A fitted model's guesses for materials that may not exist.

With ML-r2SCAN+rVV10, we obtain for NbC(100)/ZrS<sub>3</sub> monolayer a W<sub>ad</sub> (unrelaxed) of 0.7 J/m^2.

With ML-r2SCAN+rVV10, we obtain for monoclinic CdPO<sub>2</sub>Cl (P2<sub>1</sub>/m) a formation energy of -1.6 eV atom⁻¹.

Calculations on triclinic LaTi<sub>2</sub>CN (P1) with ML-r2SCAN+rVV10 yield an unscreened plasma frequency of 2.5 eV.

With ML-DFT-r2SCAN, we obtain for Ra3Al2F12 (Pnnm) an ε<sub>∞</sub> of 2.3.

With ML-DFT-HSE06, we obtain for a cobalt atom occupying a selenium lattice site in cubic MgSe<sub>2</sub> (Pa-3) (remark: further charges may be stable) a trap level E<sub>t</sub> − E<sub>v</sub> (+/0) of 0.7 eV.

With ML-r2SCAN+rVV10, we obtain for P4/mmm PdHg(101) on P3221 SiO2(01-11) (remark: this method failed a lab check) an interface separation energy of 1.0 J/m^2.

Calculations on monoclinic CsGdPdO<sub>3</sub> (C2/m) (temp. 300 K) with ML-DFT-r2SCAN yield a monoisotopic lattice thermal conductivity of 3.2 W/(m K).

With ML-r2SCAN+rVV10, we obtain for a-B<sub>0.78</sub>H<sub>0.22</sub> (2.288 g/cc) (remark: a learned potential made the glass) a formation energy per atom of 0.2 eV atom⁻¹.

With ML-DFT-r2SCAN, we obtain for amorphous Si74Y17Al9 oxynitride with 66% N (remark: a learned potential made the glass) a total dielectric constant (electronic + ionic) of 10.

Calculations on the (110) tetragonal LiAgGa<sub>2</sub>Te<sub>4</sub> surface (I-4) with an ML model of the study of adsorption in HSE06 (starting from r2SCAN's structures) yield an OH adsorption energy (HSE06) of 0.5 eV.

Calculations on a-Te<sub>0.8</sub>Hf<sub>0.12</sub>Ta<sub>0.08</sub>O<sub>2.04</sub> with ML-r2SCAN+rVV10 (remark: a learned potential made the glass) yield a ρ of 6.0 g/cm^3.

Calculations on trigonal Ta<sub>2</sub>C(0001) on rhombohedral BaNiF<sub>6</sub>(11-20) with ML-r2SCAN+rVV10 (remark: this method failed a lab check) yield an interface separation energy of 4.5 J/m^2.

With ML-r2SCAN with HSE06 band edges, we obtain for HfGa<sub>3</sub> deposited on InGaP<sub>2</sub>(001) (remark: this method failed a lab check) an n-type Schottky barrier of 0.8 eV.

With ML-r2SCAN+rVV10, we obtain for orthorhombic ordered CsPbI<sub>0.5</sub>Cl<sub>2.5</sub> (Cmc2<sub>1</sub>) (temp. 300 K) a monoisotopic lattice thermal conductivity of 0.5 W/(m K).

Calculations on CsCl-type TbZn(110) on a trigonal BaMg<sub>2</sub>As<sub>2</sub>(0001) substrate with ML-r2SCAN+rVV10 with HSE06 band edges (remark: this method failed a lab check; 4f levels left out) yield an n-type Schottky barrier of 0.3 eV.

Calculations on the sodium interstitial in orthorhombic Be<sub>2</sub>GaPN<sub>4</sub> (Pmn2<sub>1</sub>) with an ML model of the study of a defect (r2SCAN, against HSE06's band edges) (remark: further charges may be stable) yield a formation energy of the defect with the Fermi level at mid-gap, under growth conditions that favour it of 5.6 eV.